Surrogate-model predictions

| Crystal | Space group | System | Theory | Result |
|---|---|---|---|---|
| baddeleyite-type HfO2 | - | Se-H pair (Se_O–H_i) | ML-HSE06 | E_bind (positive = bound) for Se_O⁰ + H_i⁻ ⇌ (Se_O–H_i)⁻ 0.37 eV |
| alpha-Al2O3 | R-3c | Ba on Al's site next to Si on Al's site | ML-estimated HSE06 | E_bind (positive = bound) for Ba_Al⁻ + Si_Al⁻ ⇌ (Ba_Al–Si_Al)²⁻ 0.28 eV |
| 4H-SiC | P6_3mc | O-Se pair (O_C–Se_C) | surrogate HSE06 | E_bind (positive = bound) for O_C⁰ + Se_C⁺ ⇌ (O_C–Se_C)⁺ 1.16 eV |